Surrogate-model predictions

* CdI2-type PdTe2(0001)/tetragonal Pt2Si(101) interface: surrogate r²SCAN+rVV10 work of separation 1.81 J m⁻²
* rhombohedral NaInS2(10-14)/cubic ZnSe(110) interface: surrogate r²SCAN+rVV10 work of separation 0.49 J m⁻²
* cubic LuMg(100)/cubic LuPd(110) interface: surrogate r²SCAN+rVV10 work of separation 2.27 J m⁻²
* tetragonal CoPt(001)/orthorhombic YCuS2(001) interface: surrogate r²SCAN+rVV10 (remark: this method failed a lab check: work of separation) work of separation 1.86 J m⁻²
* hexagonal Tm(0001)/rhombohedral RbHoS2(0001) interface: surrogate r²SCAN+rVV10 (remark: this method failed a lab check: work of separation) work of separation 0.3 J m⁻²
* tetragonal Fe2B(001)/tetragonal InBi(001) interface: surrogate r²SCAN+rVV10 work of separation 1.37 J m⁻²
* R-3c LaCuO3(01-12) on Fm-3m Co(110): surrogate r²SCAN+rVV10 work of separation 3.85 J m⁻²
* I41/amd Mo2N(001) on Amm2 La4O4Se3(100): surrogate r²SCAN+rVV10 (remark: this method failed a lab check: work of separation) work of separation 1.47 J m⁻²
* tetragonal CoPt(100)/orthorhombic ThS2(011) interface: surrogate r²SCAN+rVV10 (remark: this method failed a lab check: work of separation) work of separation 2.08 J m⁻²
* tetragonal TiGa3(001)/cubic CdS(100) interface: surrogate r²SCAN+rVV10 (remark: this method failed a lab check: work of separation) work of separation 1.78 J m⁻²
* face-centered cubic Pt(100)/cubic CrN(100) interface: surrogate r²SCAN+rVV10 (remark: this method failed a lab check: work of separation) work of separation 2.51 J m⁻²
* Sb(0001) on Si-ended Mo5Si3(110) (W5Si3 structure): surrogate r²SCAN+rVV10 (remark: this method has passed no lab check, and failed one on pairs that react) work of separation 0.97 J m⁻²